ML-r2SCAN+U and HSE06 gives LiHoGa₂O₅ (P6₃cm, hexagonal) a static dielectric constant of 11.3.